Estimates from a network trained on simulations

[ML-r2SCAN+U shifted to the HSE06 gap] Lu2CuF8 in C2, monoclinic: limiting efficiency of a 0.5-micrometre-thick solar cell based on the direct absorption spectrum = 0 %
[ML-r²SCAN] BaYb2F8 in P21/c, monoclinic: sum of IR intensities = 2720 km/mol
[ML-r²SCAN] ordered Ba0.5Sr0.5Mg2CrN4 in P21/c, monoclinic: linear birefringence = 0.09
[ML-r2SCAN+rVV10] hexagonal Re(0001)/hexagonal Mg(0001) interface, lattice match 2: contact potential difference V_CPD = 1.2 eV
[ML-r²SCAN] LiLaO2 in R-3m, rhombohedral, at 300 K: κL along c = 3.2 W/(m K)
[ML-HSE] Ba3C2B6O16 in P-1, triclinic: sub-gap reflectivity R = 0.059
[ML-r²SCAN] gold sesquioxide in Fdd2, orthorhombic, at 300 K: lattice thermal conductivity of a polycrystal with 100 nm grains = 15 W/(m K)
[ML-r2SCAN+rVV10] C6H16Ag2N2O12 in P-1, triclinic: atomic volume = 9.0 Å³ per atom